Estimates for ideal, clean interfaces

## ScB2(11-20) [P6/mmm] on ThIr5(10-10) [P6/mmm]
ML-predicted r2SCAN+rVV10 results
work of separation: 5.41 J/m²

## Tl(10-10) [P63/mmc] on PdTe2(0001) [P-3m1]
ML-predicted r2SCAN+rVV10 results
work of separation: 0.86 J/m²

## P63mc MoN(11-20) on P63/mmc Zn(0001)
ML-predicted r2SCAN+rVV10 results
work of separation: 2.25 J/m²

## NbSe2(0001) [P63/mmc] on Nb3Pt(111) [Pm-3n]
ML-predicted r2SCAN+rVV10 results
work of separation: 2.43 J/m²

## DyH2(110) [Fm-3m] on B6O(01-12) [R-3m]
ML-predicted r2SCAN+rVV10 results
remark: this method failed a lab check: work of separation
work of separation: 2.96 J/m²

## Pnma TiSi(001) on C2221 BaNb2O6(001)
ML-predicted r2SCAN+rVV10 results
remark: this method failed a lab check: work of separation
work of separation: 1.77 J/m²

## AlB2(10-12) [P6/mmm] on Ag(111) [Fm-3m]
ML-predicted r2SCAN+rVV10 results
work of separation: 1.84 J/m²

## In(101)/β-NaFeO2-type MgSiN2(100) stack
ML-predicted r2SCAN+rVV10 results
remark: this method failed its lab check
work of separation: 1.28 J/m²